AgLiSO₄ [P31c, #159]; ML-r2SCAN shifted to the HSE06 gap; efficiency of an ideal solar cell 0.5 μm thick by direct absorption 0.0 %